ML-r2SCAN+rVV10 predicts that a-Zr$_{19.3}$Hf$_{11}$Ge$_3$O$_{66.7}$ (remark: a learned potential made the glass) has a material density of 6.73 g/cc.